Learned estimates of DFT results.

GdNbO4(110) [C2/c] on top of Cu2CdSnTe4(001) [I-42m] by ML-r²SCAN+rVV10 with HSE06 band edges (remark: 4f levels left out) → conduction offset (film less substrate) 2.12 eV
Fm-3m TmN(100) on C2/m Ga2O3(100) by ML-r²SCAN+rVV10 with HSE06 band edges (remark: 4f levels left out) → conduction offset (film less substrate) -0.03 eV
C(111) [Fd-3m] on top of MoTe2(0001) [P6_3/mmc] by ML-r²SCAN+rVV10 with HSE06 band edges → conduction offset (film less substrate) 3.05 eV
Bi2Te3(0001) [R-3m] on top of MoTe2(0001) [P6_3/mmc] by ML-r²SCAN+rVV10 with HSE06 band edges → conduction offset (film less substrate) -1.11 eV